Surrogate-model predictions for real and hypothetical materials (not first-principles results).

We ran ML-r²SCAN+rVV10 on Te45Ge25Se23S7 glass (remark: a learned potential made the glass) and found that its mass density ρm is 4.83 g/cm^3.
We ran ML-r²SCAN+rVV10 on amorphous In63Ga26W11 oxide (remark: a learned potential made the glass) and found that its mass density ρm is 6.57 g/cm^3.
We ran ML-r²SCAN+rVV10 on Al2O3-MgO-HfO2 glass (35.4 mol% HfO2 and 22 mol% Al2O3, balance MgO) (remark: a learned potential made the glass) and found that its mass density ρm is 5.47 g/cm^3.
We ran ML-r²SCAN+rVV10 on amorphous Sn31Mg28Ga24In17 oxide (remark: a learned potential made the glass) and found that its mass density ρm is 5.62 g/cm^3.
When S90Se5Si3Ga2 glass is calculated with ML-r²SCAN+rVV10 (remark: a learned potential made the glass), the mass density ρm is 2.15 g/cm^3.
When Ge41Se37Te22 glass is calculated with ML-r²SCAN+rVV10 (remark: a learned potential made the glass), the mass density ρm is 4.92 g/cm^3.
When TiO2-Al2O3-HfO2 glass (19.8 mol% Al2O3 and 19.2 mol% HfO2, balance TiO2) is calculated with ML-r²SCAN+rVV10 (remark: a learned potential made the glass), the mass density ρm is 4.78 g/cm^3.
When B2O3-SiO2-ZrO2 glass (37.5 mol% SiO2 and 6.2 mol% ZrO2, balance B2O3) is calculated with ML-r²SCAN+rVV10 (remark: a learned potential made the glass), the mass density ρm is 2.09 g/cm^3.